Rough figures, taken from calculations and perturbed at random.

For a system consisting of InP0.6875Sb0.3125/Al0.5Ga0.5Sb on GaSb(001), the approximate HSE06 + SOC conduction band offset of Al₀.₅Ga₀.₅Sb with respect to InP₀.₆₈₇₅Sb₀.₃₁₂₅ is 0.99 eV.
The table lists the approximate r2SCAN work of separation W_sep without relaxation for a-Al₂O₃ covered by Zn₃Sb (remark: a learned potential made the glass) as 0.94 J m⁻².
Turning to diffusion of the In_{Mo}-V_{Mo} complex in Mo (Im-3m, bcc), the approximate r2SCAN migration barrier in all three dimensions amounts to about 1.43 eV.
Here the bulk-to-site segregation energy for Sb for Si in plane 5 (site 1, with 4 Si as neighbours) at a contact of amorphous Pt0.50Si0.50 on Si, sample 1 is given by approximate HSE06 + SOC as -0.56 eV.
With the approximate HSE06 functional, the charge-state transition level (+/-) under the CBM for the In_{Cd}-V_{Cd} associate in zincblende CdTe works out to about 1.0 eV.
The metastable charge-state transition level (+/0) referenced to the VBM that approximate HSE06 assigns to P_{Si} in α-quartz SiO₂ is 6.2 eV.
Going by approximate HSE06, the pairing energy (neutral pair from neutral constituents, energy cost of separating the pair) for the Ga_{Zn}-V_{O} associate in InGaZnO₄ (P2/m, modeled as an ordered alloy) should be -0.4 eV.
The migration energy barrier E_m parallel to the (0 0 1) plane obtained with approximate r2SCAN for diffusion of interstitial Ar in SiC (P6₃mc, 4H, q = 0) (remark: At the highest saddle the closed shell isn't the lowest electronic state) is about 1.86 eV.
Here the segregation energy from bulk In₀.₂₅Ga₀.₇₅As for the copper interstitial at the interface between In₀.₂₅Ga₀.₇₅As and the GaAs(001) substrate (0.78×10¹⁴/cm²) is given by approximate r2SCAN as about 0.07 eV.
Result for the Mg_{Ti}-Hᵢ associate in anatase (TiO₂) (remark: the host may rearrange around Mg_Ti–H_i(+1)), approximate r2SCAN level, pairing energy (Mg_{Ti} (q = 0) + Hᵢ (q = +1) ⇌ (Mg_{Ti}-Hᵢ) (q = +1), energy cost of separating the pair): about 0.3 eV.
For the P-doped a-Ti₀.₆₂(Si,Ge)0.38/Si₀.₅Ge₀.₅ contact stack (sample 1, dopant substituted for Ge at site 7 of the amorphous film, local environment of 8 Ti and 1 Si), approximate HSE06 + SOC gives the n-SBH change as about -0.1 eV.
